ML estimates:

ML-r2SCAN meta-GGA predicts that Rh/AlN (000-1) has a γ_int of 2.28 J/m^2.

ML-HSE06 hybrid DFT gives the (100) surface of HgMgTe2 (space group P-4m2) (from the bulk band edges) an E_vac − E_VBM of 5.80 eV.

ML-RPBE predicts that ScNiN3(001) (space group No. 47) has a RPBE adsorption energy of H of 0.01 eV.

ML-HSE06 hybrid DFT predicts that LaNiSbO (space group No. 129) has an estimated VBM–CBM gap of 0.00 eV.